IrMg2MoO6 [C2/m] by ML-r2SCAN -> θCW 46 K
B2CCo2Mn2 [C2/m] by ML-r2SCAN -> cell volume per atom 8.85 A^3/atom